# A fitted model's guesses

P in the Al matrix (T = 850 K) / ML-r2SCAN / grain boundary segregation free energy -0.56 eV
(210) cubic Ca6SnGe2O4 surface (Pm-3m), from the bulk band edges / ML-r2SCAN / valence band maximum below the vacuum level 3.00 eV
melt-quenched amorphous ZrO2–La2O3–SiO2 (69 mol% ZrO2, 19 mol% La2O3, 11.9 mol% SiO2) / ML-r²SCAN+rVV10 (remark: a learned potential made the glass) / Young's modulus E 108 GPa
Cs2KAlP2 (Ibam), Ge on P's site / ML-r²SCAN+rVV10 with HSE06 band edges (remark: further charges may be stable) / (0/1−) acceptor level above the valence band 0.98 eV
Rh(111) in contact with Hf-terminated HfB2(0001) / ML-r²SCAN+rVV10 (remark: this method failed a lab check) / work of separation W_sep 6.14 J m-2
triclinic C15H15MnN5O4 (P-1) / ML-r²SCAN+rVV10 / formation energy -0.26 eV atom⁻¹
trigonal Ba8SnTi7O24 (P-3), Ti–Sn exchange defect, charge: 0 / ML-r2SCAN / total energy change on exchanging the positions of two nearby atoms -0.08 eV
Sc2C(01-11) [P-3m1] covered by Zn3P2(001) [P42/nmc] / ML-r²SCAN+rVV10 (remark: this method failed a lab check) / work of separation W_sep 1.96 J m-2